Estimates, from a fitted model

Columns: ML-estimated formation enthalpy [eV/atom]; ML-estimated thermal conductivity [W/(m K)]
Ag$_{4}$FeO$_{3}$ -0.57, 1.78
RbFe$_{2}$F$_{7}$ -2.69, 2.60
rubidium tetrafluorobromate -1.68, 0.71
MnNi$_{2}$C -0.06, 15.6
ZrNi2H2O5 -1.93, 4.06
V$_{2}$Fe$_{2}$O$_{7}$ (No. 12) -2.11, 4.23
NiF3 -1.85, 4.45
La$_{2}$Dy$_{2}$O$_{2}$ -2.11, 10.8
ErBiO$_{3}$ -2.56, 1.51
Pt$_{3}$Si -0.59, 5.4
In2Rh -0.41, 31.5
Sc$_{2}$MnMo$_{2}$F$_{15}$ -3.30, 2.76
Se1.2Rh0.67O0.8 -0.68, 6.8
GeMo -0.20, 10.3
InBr$_{3}$O$_{9}$ -0.30, 1.75
Li$_{1.92}$K$_{0.08}$WO$_{4}$ -2.38, 2.40